Surrogate-model predictions

Q: What does surrogate r2SCAN+rVV10 give for Pm-3m TiRu(110) on P4/mmm TiAl(110)?
A: The work of separation is 4 J m-2.